Estimates from a network trained on simulations for known or invented materials (not calculations):

At the ML-r²SCAN+rVV10 level, the SrPd$_{2}$(110)/AlInN$_{2}$(100) [wurtzite (11-20)] interface shows a shortest interfacial contact distance of 2.14 Å.
At the ML-r²SCAN+rVV10 level, the BaSiF$_{6}$(11$\bar{2}$0)/Ag$_{2}$ZnSiS$_{4}$(010) interface shows a shortest interfacial contact distance of 2.22 Å.
According to ML-r²SCAN+rVV10, the In(001)/CaNb$_{2}$O$_{6}$(100) interface has a shortest interfacial contact distance of 2.38 Å.
According to ML-r²SCAN+rVV10, the ZrS$_{2}$(0001)/Y$_{2}$Ti$_{2}$O$_{7}$(100) interface has a shortest interfacial contact distance of 2.20 Å.
At the ML-r²SCAN+rVV10 level, the ZrTe(10$\bar{1}$1)/Nd(0001) interface shows a shortest interfacial contact distance of 3.05 Å.
At the ML-r²SCAN+rVV10 level, the Nb$_{5}$B$_{6}$(010)/Cu(111) interface shows a shortest interfacial contact distance of 2.40 Å.
According to ML-r²SCAN+rVV10, P-6m2 WN(10-10) on P63/mmc SrAgP(10-10) has a shortest interfacial contact distance of 2.24 Å.
At the ML-r²SCAN+rVV10 level, F-43m SiC(110) on P42/mnm RuO2(100) shows a shortest interfacial contact distance of 1.59 Å.
At the ML-r²SCAN+rVV10 level, the La$_{2}$BiO$_{2}$(103)/Ir$_{3}$Si(101) interface shows a shortest interfacial contact distance of 1.83 Å.
According to ML-r²SCAN+rVV10, C2/c Cu6Sn5(100) on R-3m Sb(0001), fit 2 has a shortest interfacial contact distance of 2.54 Å.
According to ML-r²SCAN+rVV10, the TlBiTe$_{2}$(0001)/AlPO$_{4}$(0001) interface has a shortest interfacial contact distance of 2.53 Å.
At the ML-r²SCAN+rVV10 level, P4/nmm TaMoN(001) on I-42d AgAlSe2(101), fit 2 shows a shortest interfacial contact distance of 2.17 Å.
According to ML-r²SCAN+rVV10, P4/nmm NaMgAs(001) on P213 RhSi(110) has a shortest interfacial contact distance of 2.48 Å.
At the ML-r²SCAN+rVV10 level, Fd-3m LaMg2(111) on Fm-3m Au(110), fit 3 shows a shortest interfacial contact distance of 2.68 Å.
According to ML-r²SCAN+rVV10, Fm-3m TiN(100) on I-42d CuGaSe2(101) has a shortest interfacial contact distance of 2.11 Å.
At the ML-r²SCAN+rVV10 level, P63/mmc CaIn2P2(0001) on Fm-3m PbSe(111) shows a shortest interfacial contact distance of 2.68 Å.
According to ML-r²SCAN+rVV10, the BaSrTi$_{2}$O$_{6}$(110) [perovskite (100)]/NaInS$_{2}$(10$\bar{1}$4) interface has a shortest interfacial contact distance of 2.33 Å.
At the ML-r²SCAN+rVV10 level, Im-3m Na(110) on R-3m RbHoO2(10-14) shows a shortest interfacial contact distance of 2.31 Å.
According to ML-r²SCAN+rVV10, the CaCd$_{2}$Sb$_{2}$(0001)/KH(110) interface has a shortest interfacial contact distance of 1.95 Å.
At the ML-r²SCAN+rVV10 level, the HfRu(110)/Bi$_{2}$SiO$_{5}$(100) interface shows a shortest interfacial contact distance of 2.06 Å.
According to ML-r²SCAN+rVV10, the CaO(100)/ScGe(111) interface has a shortest interfacial contact distance of 2.07 Å.
According to ML-r²SCAN+rVV10, P-3m1 Ge2As2Te5(0001) on P42/mnm TiO2(101) has a shortest interfacial contact distance of 3.12 Å.
At the ML-r²SCAN+rVV10 level, I4/mmm Pt2Si(112) on R-3m TlBiTe2(10-14) shows a shortest interfacial contact distance of 2.64 Å.
At the ML-r²SCAN+rVV10 level, the CuScS$_{2}$(11$\bar{2}$0)/PtAs$_{2}$(100) interface shows a shortest interfacial contact distance of 2.37 Å.